WTe2(001) (Pmn21) on HgIn(01-12) (R-3m), lattice match 2 by ML-r2SCAN+rVV10 (remark: this method failed a lab check) => interface separation energy 0.5 J/m²
P63/mmc TaS2(0001) on Pnma LaBO3(011) by ML-r2SCAN+rVV10 with HSE06 band edges (remark: this method failed a lab check) => barrier height Φ_Bn 5.6 eV
PdNi2Nb(112) (space group I4/mmm) by ML-r2SCAN+rVV10 => work function Φ 4.9 eV
LuYP2O8(001) (space group I-4m2), from the bulk band edges by ML-r²SCAN => ionization energy 7.8 eV
RhSn/ZnO(10-10) Schottky contact by ML-r2SCAN with HSE06 band edges (remark: this method failed a lab check) => barrier height Φ_Bn 0.0 eV
aluminium oxyfluoride (AlOF) (space group R-3m), (F_O + O_F) defect complex, charge: 0 by ML-r²SCAN => swap energy ΔE_swap for two nearby atoms 1.0 eV
Ti8H4RhN3 (space group Fd-3m) by ML-r2SCAN, quasi-harmonic to first order => average linear CTE at 300 K (r2SCAN) 8 10⁻⁶/K
Al8Zr3Lu (space group R3m) by ML-r²SCAN => modulus of rigidity 97 GPa
LiBC2O6 (space group C2) by ML-HSE06 => predicted band gap 7.6 eV
BL GeCu2Cl6 by ML-r2SCAN+rVV10 (remark: this method failed a lab check) => separation work 0.22 J/m²
SiNi4Zn2 (space group I4/mmm) by ML-r²SCAN => plasma frequency 4.9 eV
SbMg2O6P (space group Pnma) by ML-r²SCAN => predicted band gap 4.3 eV